AlMgLaO4 (Fdd2, #43) / ML-r²SCAN / mh* 4 mₑ
amorphous 85GeO2·15ZnO / ML-r2SCAN+rVV10 (remark: a learned potential made the glass) / ΔE_form -1.7 eV per atom
RhLa3N4 (C2/m, #12) / ML-r²SCAN / ΔEf -1.1 eV per atom
Al2Se3 (P61, #169), Se vacancy diffusion, ion charge: 2, path: the easiest / ML-HSE06 on a learned potential's paths / migration energy ΔEm 1.1 eV
Sc3SnB (Pm-3m) / ML-r²SCAN / bulk modulus B0 89 GPa
junction between InGaAs (In fraction 0.375) and MgSTe (Te fraction 0.125), strained to In0.375Al0.625As (001) / ML-HSE06 + SOC (remark: this method failed a lab check) / CBO (MgS0.875Te0.125 − In0.375Ga0.625As) 1.1 eV
(0 1 0)-oriented TiCa2Se4 surface (Cm, #8) / ML-r2SCAN+rVV10 / work function φ 4.9 eV
BeZn15O16 (Cm, #8) / ML-r2SCAN, quasi-harmonic to first order / direction-averaged linear expansion coefficient αL(300 K) computed with the r2SCAN functional 4 ppm/°C
Ge2Ti3O8 (P4332), Ag on Ge's site / ML-DD-RSH-CAM (remark: further charges may be stable) / transition level ε(0/−) measured from the VBM 1.5 eV
stack of two Ca(OH)2 monolayers / ML-r2SCAN+rVV10 (remark: this method failed a lab check) / work of adhesion (Wad) 0.46 J/m^2
Ni2CuAsO6 (R3, #146) / ML-r2SCAN+U / bulk modulus B0 197 GPa
Ni7Y2Si12 (P4bm, #100) / ML-r²SCAN / predicted electronic band gap 0.0 eV